# ML estimates for possibly hypothetical materials

When MgZr6Al7Cr3Fe17 [Cmc21] is calculated with ML-r²SCAN, the real part ε1 of the complex permittivity for 633 nm light is 0.7.

We ran ML-r²SCAN on BaCuGe4Mo [Pca21] and found that its real part ε1 of the complex permittivity for 633 nm light is 4.6.

We ran ML-r²SCAN on RbCu4S3 [P4/mmm] and found that its real part ε1 of the complex permittivity for 633 nm light is 5.5.

We ran ML-r²SCAN on La5RhSi2 [Pnma] and found that its real part ε1 of the complex permittivity for 633 nm light is 1.9.